Surrogate-model predictions for known or invented materials:

| Formula | Symmetry | System | Method | Remark | Acceptor ionization energy (−/0) [eV] |
|---|---|---|---|---|---|
| orthorhombic HfO₃Sr | Pnma, No. 62 | nitrogen on the oxygen site (N_O) | ML-HSE06 | further charges may be stable | 2.22 |
| ClH₅N₃NaO₃Si₅ | P2₁2₁2, No. 18 | fluorine on the oxygen site (F_O) | ML-r2SCAN+rVV10 with HSE06 band edges | further charges may be stable | 4.35 |
| KSb | P2₁/c, No. 14 | germanium on the antimony site (Ge_Sb) | ML-r2SCAN+rVV10 with HSE06 band edges | further charges may be stable | 0.83 |
| SrSnV2WO11 | Cc | Sr vacancy | ML-r2SCAN with HSE06 band edges | further charges may be stable | 1.13 |
| CaO₂Sr | I4₁/amd, No. 141 | scandium on the calcium site (Sc_Ca) | ML-r2SCAN with HSE06 band edges | further charges may be stable | 5.13 |
| BrFSr | P4/nmm, No. 129 | sulfur on the fluorine site (S_F) | ML-HSE06 | further charges may be stable | 2.54 |
| GeMg₂P₄Sn | I4̄, No. 82 | vacancy on the phosphorus sublattice (V_P) | ML-r2SCAN with HSE06 band edges | further charges may be stable | 1.20 |
| As₄BeCdSn₂ | I4̄, No. 82 | nickel on the tin site (Ni_Sn) | ML-r2SCAN+rVV10 with HSE06 band edges | further charges may be stable | 0.28 |
| GeO₄Si | P3₁21, No. 152 | chromium on the germanium site (Cr_Ge) | ML-HSE06 | further charges may be stable | 4.68 |
| CaGe2O5 | Pbam | S on O's site | ML-r2SCAN with HSE06 band edges | further charges may be stable | 4.91 |
| OsP₄Si₄ | P1, No. 1 | vacancy on the osmium sublattice (V_Os) | ML-r2SCAN with HSE06 band edges | further charges may be stable | 1.34 |
| Cd₃S₄Zn | P4̄3m, No. 215 | nitrogen on the sulfur site (N_S) | ML-HSE06 | further charges may be stable | 0.63 |